Predictions of a model fitted to DFT for known or invented materials

At the ML-r2SCAN meta-GGA level, amorphous Fe–Al–Ta (59 at.% Fe, 21 at.% Al and 20 at.% Ta) (remark: a learned potential made the glass; the modulus is about 15% above a fully relaxed glass's) shows an E of 144 GPa.
According to ML-r2SCAN meta-GGA, a neutral Sr vacancy in Sr2BiCoTi2O9 in P-3m1 (Sr-rich) has a formation enthalpy of 8.47 eV.